{"compound": "TaNiSc2B4", "space_group": "Pm", "method": "ML-DFT-r2SCAN", "shear modulus μ [GPa]": 158}
{"compound": "monoclinic tin iron scandium oxide SnFe₃Sc₄O₁₂", "space_group": "P2₁/m, #11", "method": "ML-r2SCAN+U+rVV10", "shear modulus μ [GPa]": 78}
{"compound": "monoclinic lanthanum scandium technetium nitride La₈Sc₂₃TcN₄₈", "space_group": "P2, #3", "method": "ML-DFT-r2SCAN", "shear modulus μ [GPa]": 83}
{"compound": "orthorhombic vanadium tungsten oxide V₄W₅O", "space_group": "Immm, #71", "method": "ML-DFT-r2SCAN", "shear modulus μ [GPa]": 111}
{"compound": "Cs2Cu5TlSe6", "space_group": "P-4m2", "method": "ML-DFT-r2SCAN", "shear modulus μ [GPa]": 17.8}
{"compound": "tetragonal zinc manganese oxide ZnMn₃O₄", "space_group": "P4̄2m, #111", "method": "ML-r2SCAN+U", "shear modulus μ [GPa]": 28.2}
{"compound": "cubic Mg-Mn-Ru-Ga compound MgMnRuGa₂", "space_group": "Im3̄m, #229", "method": "ML-DFT-r2SCAN", "shear modulus μ [GPa]": 59}
{"compound": "tetragonal Ti-Ir-Zn compound TiIr₂Zn", "space_group": "P4/mmm, #123", "method": "ML-DFT-r2SCAN", "shear modulus μ [GPa]": 104}
{"compound": "hexagonal lutetium iron boride LuFeB₂", "space_group": "P6₃mc, #186", "method": "ML-DFT-r2SCAN", "shear modulus μ [GPa]": 125}
{"compound": "RhTh3Te2", "space_group": "C2/m", "method": "ML-r2SCAN+rVV10", "shear modulus μ [GPa]": 32.0}
{"compound": "monoclinic Sc₆Te₃Au₂SO₈", "space_group": "P2₁/c, #14", "method": "ML-DFT-r2SCAN", "shear modulus μ [GPa]": 32.8}
{"compound": "orthorhombic TlTeF₅", "space_group": "Pnma, #62", "method": "ML-r2SCAN+rVV10", "shear modulus μ [GPa]": 9.5}
{"compound": "tetragonal Cs-Rb-Au compound CsRb₂Au₃", "space_group": "P4/mmm, #123", "method": "ML-DFT-r2SCAN", "shear modulus μ [GPa]": 8.7}
{"compound": "monoclinic Ca₆SbTe₅Mo₃As₄", "space_group": "C2/m, #12", "method": "ML-r2SCAN+rVV10", "shear modulus μ [GPa]": 28.6}
{"compound": "triclinic Ca₄BeCd₂Cu₈O₁₅", "space_group": "P1̄, #2", "method": "ML-DFT-r2SCAN", "shear modulus μ [GPa]": 50}
{"compound": "orthorhombic Ca-Cu-Ga compound Ca₄Cu₃Ga", "space_group": "Pmm2, #25", "method": "ML-DFT-r2SCAN", "shear modulus μ [GPa]": 17.3}